# Predictions of a model fitted to DFT for possibly hypothetical materials

With ML-DFT (r2SCAN), we obtain for La2Pd3Ga (P63/mmc) a predicted band gap of 0.00 eV.

With ML-DFT (r2SCAN), we obtain for non-crystalline Y0.34Al0.33Si0.19Ta0.14O1.73 (remark: a learned potential made the glass) an energy of formation of -3.30 eV/atom.

Calculations on H_i in monoclinic lithium peroxide (#12) with ML-hybrid DFT (HSE06) (remark: further charges may be stable) yield a transition level ε(+1/0) measured from the VBM of 0.62 eV.

With ML-r²SCAN with HSE06 band edges, we obtain for TaIr/Cd2SeTe(001) (remark: this method failed a lab check) an n-SBH of 0.07 eV.

Calculations on Y2GaAl5 (Cmcm) with ML-DFT (PBEsol) yield a ρ(300 K) of 28.1 μΩ-cm.

Calculations on a neutral O vacancy in ErSc2CuO6 (P1) (O-rich) with ML-DFT (r2SCAN) yield a ΔEf of 2.02 eV.

With ML-r²SCAN+rVV10, we obtain for non-crystalline silicon barium oxynitride (Si0.82Ba0.18O0.626N0.796) (remark: a learned potential made the glass) a formation energy E_f of -1.94 eV/atom.

Calculations on orthorhombic La2ScSbO7 (#74) with ML-DFT (r2SCAN) yield a total (electronic + ionic) dielectric constant of 21.3.

Calculations on the (10-14) facet of trigonal PuThO4 (#164) with ML-DFT (r2SCAN) yield a surface energy per unit area of 0.97 J/m2.

Calculations on amorphous Ge10Se40Te50 with ML-r²SCAN+rVV10 (remark: a learned potential made the glass) yield a gravimetric density of 5.08 g/cc.

With ML-DFT (r2SCAN), we obtain for monoclinic Ba2PdSeO6 (#12) a hole effective mass mp* of 3.9 mₑ.

Calculations on non-crystalline Ga0.44Ge0.23S0.21Te0.12 with ML-DFT (r2SCAN) (remark: a learned potential made the glass) yield a static relative permittivity εr of 18.0.

Calculations on InAl2P3 (Imm2) (at 300 K) with ML-DFT (r2SCAN) yield a κL (isotopically pure) of 31.4 W m⁻¹ K⁻¹.

With ML-DFT (r2SCAN), we obtain for the (110) surface of Zn2TeS (Pna21) an ionization potential (IP) of 5.83 eV.

Calculations on rhombohedral HgInPSe (#160) with ML-DFT (r2SCAN) yield a lattice contribution to the thermal conductivity at 300 K (directional average, single isotope per element, r2SCAN + BTE) of 2.03 W m⁻¹ K⁻¹.

Calculations on monoclinic Ba2Pd2CoZnF14 (#15) with ML-DFT (r2SCAN) yield a predicted band gap of 0.84 eV.